Approximate values: calculated results with some random noise added.

Applied to Zn migration by the interstitial mechanism in Y2O3 (Ia-3, bixbyite, charge +2), approximate r2SCAN meta-GGA gives the 3D migration barrier as 0.96 eV.
Density functional theory with approximate r2SCAN meta-GGA puts the migration barrier along [1 0 0] for migration of the W$_{\mathrm{Ti}}$–V$_{\mathrm{Ti}}$ pair in anatase titanium(IV) oxide (I4$_1$/amd, charge state -2) at about 2.83 eV.
With exchange and correlation described by approximate r2SCAN meta-GGA, the energy barrier for migration within the (0 0 1) plane for Ca migration by the interstitial mechanism in WSe2 (P63/mmc, bulk 2H, charge +2) (remark: r2SCAN's barrier changed by -0.26 eV from the smaller supercell to the larger, so it may not be converged in the cell's size) is 1.26 eV.
Based on approximate r2SCAN meta-GGA, the 3D migration barrier for Fe$_{\mathrm{i}}$ migration in anatase titanium(IV) oxide (I4$_1$/amd, charge state +3, unpaired electrons: 5) is estimated at about 1.3 eV.
The approximate HSE06 hybrid DFT functional places the 3D migration barrier for Br$_{\mathrm{i}}$ migration in tetragonal strontium titanium trioxide (I4/mcm, charge state -1) (remark: r2SCAN's barrier changed by +0.34 eV from the smaller supercell to the larger, so it may not be converged in the cell's size) at about 1.5 eV.
